Approximate values from a learned model for possibly hypothetical materials

trigonal potassium thorium telluride (KTh2Te3) in No. 164 | ML-r²SCAN | E_form: -1.38 eV per atom
cubic RbW3Ca12Nb16O48 in No. 202 | ML-r²SCAN | shear modulus: 84 GPa
Y3MgTe6S2 in P2/m | ML-r²SCAN+rVV10 | estimated electronic band gap: 0.00 eV
Ge2SnO6 in P42/mnm | ML-r²SCANh (remark: without LO-TO splitting) | highest Γ-point phonon frequency: 836 cm^-1
monoclinic Bi2S3O12 in No. 15, (010) face | ML-r²SCAN+U+rVV10 | IP: 8.40 eV
monoclinic C14H16N2S2 in No. 14 | ML-r²SCAN+rVV10 | mh*: 6.0 m_0
amorphous La0.8Pd0.2O1.37N0.15/silicon interface | ML-r²SCAN with hybrid band edges (remark: a learned potential made the glass; this method failed a lab check) | ΔEc (La0.8Pd0.2O1.37N0.15 relative to Si): 1.11 eV
Rb2Ag2CS4 in Fddd | ML-r²SCAN | incompressibility: 21.2 GPa
monoclinic copper tantalum oxide (Cu2Ta4O11) in No. 9 | ML-r²SCAN | shear modulus: 58 GPa
crystalline Mn on amorphous ZrO2 with 4.5 O/nm² between them | ML-r²SCAN (remark: a learned potential made the glass) | work per unit area to separate the interface without relaxation: 2.87 J m⁻²
BaV2O6 in C2/c | ML-HSE06 | estimated electronic band gap: 4.60 eV
W in Im-3m, (221) surface | ML-RPBE | E_ads(O) from RPBE: -1.54 eV
rhombohedral Na4Ac3SbS8 in No. 166 | ML-r²SCAN+rVV10 | estimated electronic band gap: 2.50 eV
rhombohedral MgGa4Sb4Se in No. 160, Nb replacing Ga (Nb_Ga), in the growth that favours it most | ML-r²SCAN+rVV10 with HSE06 band edges (remark: further charges may be stable) | ΔHf (EF = E_VBM + Eg/2): 2.57 eV
orthorhombic aluminum tin fluoride (AlSnF5) in No. 71 | ML-r²SCAN+U | average electron effective mass: 0.82 m_0
hexagonal lanthanum gadolinium scandium oxide (LaGdSc2O6) in No. 194 | ML-r²SCAN | high-frequency dielectric constant: 4.28
Ga2Ti6N9H2 in P-3m1 | ML-r²SCAN | E_form: -1.34 eV per atom
junction between In0.1875Al0.6875Ga0.125N and In0.125Al0.375Ga0.5N on GaN(10−10) | ML-HSE06+SOC (remark: this method failed a lab check) | ΔEv (In0.1875Al0.6875Ga0.125N relative to In0.125Al0.375Ga0.5N): -0.18 eV
Cu2AlBSe4 in I-4, Cu vacancy | ML-HSE06 (remark: further charges may be stable) | (-/0) thermodynamic transition level above the valence band edge: 0.09 eV
monoclinic Rb5Ta5V10S16O24 in No. 13 | ML-r²SCAN+rVV10 | average electron effective mass: 3.1 m_0
manganese in hexagonal close-packed cobalt at 800 K | ML-r²SCAN | free energy of grain boundary segregation: -0.22 eV
Pa-3 PtAs2(110) on I4/mmm KrF2(112) | ML-r²SCAN+rVV10 (remark: this method failed a lab check) | work per unit area to separate the interface into two free surfaces: 2.49 J m⁻²
orthorhombic Zn5CdSb2Se9 in No. 47, (111) face, from the bulk band edges | ML-r²SCAN+rVV10 | IP: 5.52 eV
monolayer α-In2Se3 (octahedral In down) on TiN(110) | ML-r²SCAN+rVV10 with HSE06 band edges (remark: this method failed a lab check) | n-SBH: -0.15 eV